Machine-learning estimates, not calculations

1. ZrO2 (P21/c), Co in interstitial configuration in the +2 charge state, monoclinic: surrogate HSE06 kinetic barrier to long-range diffusion 3.1 eV
2. InP (F-43m), interstitial Ga atom [-1], zinc-blende: ML-r2SCAN kinetic barrier to long-range diffusion 0.98 eV
3. garnet Y3Al5O12, mobile interstitial Pd carrying total charge 0: surrogate r2SCAN migration energy 0.59 eV
4. orthorhombic NiSi, Ag_Ni + V_Ni complex: surrogate r2SCAN kinetic barrier to long-range diffusion 2.48 eV
5. Y2O3, +1 state of interstitially diffusing Mn, bixbyite: ML-r2SCAN energy barrier for diffusion (excluding formation) 0.91 eV
6. Si, Ag(i)^0, diamond-cubic: ML-predicted r2SCAN migration enthalpy 0.4 eV
7. 4H-SiC, Li on the C site paired with a C vacancy with charge +1: surrogate r2SCAN hopping barrier for long-range diffusion 4.19 eV
8. TiO2 (P42/mnm), F on O moving with a neighbouring V_O in charge state +1, rutile: estimated r2SCAN migration barrier 1.74 eV
9. BeO (P63mc), F migration by the vacancy mechanism, wurtzite, on O's site, paired with a vacancy of O, charge +3: estimated r2SCAN migration barrier 1.87 eV
10. wurtzite GaN, Nb_Ga-V_Ga pair in charge state -2: ML-HSE06 kinetic barrier to long-range diffusion 2.53 eV
11. La2O3 (P-3m1), O-site I with an adjacent O vacancy in charge state +1, hexagonal: ML-estimated r2SCAN kinetic barrier to long-range diffusion 2.8 eV
12. InGaAs2, interstitial Si in the 0 charge state, ordered zinc-blende: ML-estimated r2SCAN kinetic barrier to long-range diffusion 0.6 eV
13. Ga2O3, Ga-site P with an adjacent Ga vacancy [-1], β-phase: surrogate r2SCAN hopping barrier for long-range diffusion 3.58 eV
14. HfO2 (P21/c), W(i), q = +3, monoclinic: ML-HSE06 migration barrier 2.97 eV
15. ZnTe (F-43m), -1 state of the Sb_Zn–V_Zn complex, zinc-blende: ML-predicted HSE06 hopping barrier for long-range diffusion 1.6 eV
16. Al2O3, +2 state of interstitially diffusing Cu, θ-phase: surrogate HSE06 diffusion barrier 0.35 eV
17. Si2N2O (Cmc21), diffusing Ga interstitials [+3], orthorhombic: ML-predicted r2SCAN migration barrier 0.71 eV
18. Si3N4, interstitial Mn, q = +1, β-phase: estimated r2SCAN migration energy 0.31 eV
19. GeO2 (P42/mnm), Pd in interstitial configuration, q = +2, rutile: ML-predicted r2SCAN long-range migration barrier 0.95 eV
20. α-quartz SiO2, interstitial vanadium diffusion, charge state +1: surrogate r2SCAN migration barrier 0.76 eV
21. GaP (F-43m), Ca_Ga with a neighbouring V_Ga in charge state -4, zinc-blende: estimated r2SCAN migration energy 2.24 eV
22. GaAs, Lu atom at an interstitial site with charge +1, zinc-blende: surrogate r2SCAN long-range migration barrier 1.56 eV
23. zinc-blende CdTe, mobile interstitial Mo, q = 0: ML-predicted HSE06 rate-limiting migration barrier 0.8 eV
24. SnO2, +1 state of the interstitial Mn atom, rutile: ML-estimated HSE06 activation energy for migration 0.5 eV